Estimated by a model fitted to DFT

zinc-blende GaAs, Cl on As's site next to Mg on Ga's site by estimated HSE06 → reaction energy gain for Cl_As(0) + Mg_Ga(-1) → Cl_As–Mg_Ga(-1) 0.76 eV
wurtzite GaN, N_Ga-Y_Ga complex by ML-predicted HSE06 → binding energy (positive if they attract) (N_Ga(-1) + Y_Ga(0) → N_Ga–Y_Ga(-1)) 0.89 eV
monoclinic HfO2 (P21/c), arsenic replacing an oxygen atom next to interstitial fluorine by ML-estimated HSE06 → binding energy (attraction positive) for As_O(+7) + F_i(-1) → As_O–F_i(+6) 2.77 eV
4H-SiC, Ge on Si's site next to interstitial Be by ML-HSE06 → binding energy (positive if they attract) (Ge_Si(0) + Be_i(+2) → Ge_Si–Be_i(+2)) 0.14 eV